NaPrTe2 (space group Fd-3m), Sb on Te's site by ML-HSE06 (remark: further charges may be stable; 4f levels left out) => (+1/0) defect level above the top of the valence band 0.28 eV
F3Na3O3W (space group R3, #146), Vac_F by ML-DD-RSH-CAM (remark: further charges may be stable) => (+1/0) defect level above the top of the valence band 6.80 eV
BeLiN (space group P2_1/c, #14), vanadium replacing Be by ML-HSE06 (remark: further charges may be stable) => (+1/0) defect level above the top of the valence band 2.47 eV
O6V2Zn (space group C2/m, #12), H_i by ML-r2SCAN with HSE06 band edges (remark: further charges may be stable) => (+1/0) defect level above the top of the valence band 2.43 eV
Be2MgN2 (space group P-3m1, #164), Al_Mg by ML-r2SCAN with HSE06 band edges (remark: further charges may be stable) => (+1/0) defect level above the top of the valence band 4.91 eV
InAl3P4 (space group P-43m), Ru on Al's site by ML-HSE06 (remark: further charges may be stable) => (+1/0) defect level above the top of the valence band 0.83 eV
ordered GeSe0.875S0.125 (space group P-1, #2), S_Ge by ML-DD-RSH-CAM (remark: further charges may be stable) => (+1/0) defect level above the top of the valence band 0.14 eV
Ca2MgAs2 (space group Cmc21), Se on As's site by ML-r2SCAN+rVV10 with HSE06 band edges (remark: further charges may be stable) => (+1/0) defect level above the top of the valence band 1.88 eV
BO3Sc (space group R-3c, #167), Si_B by ML-HSE06 (remark: further charges may be stable) => (+1/0) defect level above the top of the valence band 4.96 eV
AgAsO6Te (space group P-31c, #163), Sr_Ag by ML-HSE06 (remark: further charges may be stable) => (+1/0) defect level above the top of the valence band 2.13 eV
walstromite (BaCa2O9Si3), Dy_Ba by ML-HSE06 (remark: further charges may be stable; 4f levels left out) => (+1/0) defect level above the top of the valence band 5.60 eV
BBeGaO4 (space group R3, #146), Si_Ga by ML-HSE06 (remark: further charges may be stable) => (+1/0) defect level above the top of the valence band 5.74 eV
C16H6O8Pb2 (space group C2/m, #12), S_O by ML-r2SCAN+rVV10 with HSE06 band edges (remark: further charges may be stable) => (+1/0) defect level above the top of the valence band 0.40 eV
As2Te3 (space group C2/m, #12), O_As by ML-r2SCAN+rVV10 with HSE06 band edges (remark: further charges may be stable) => (+1/0) defect level above the top of the valence band 0.26 eV
Na2SnTeS2 (space group Imm2), Sn on Na's site by ML-HSE06 (remark: further charges may be stable) => (+1/0) defect level above the top of the valence band 1.72 eV
Ge6Mg2P6Zn (space group P2, #3), Vac_Zn by ML-DD-RSH-CAM (remark: further charges may be stable) => (+1/0) defect level above the top of the valence band 0.20 eV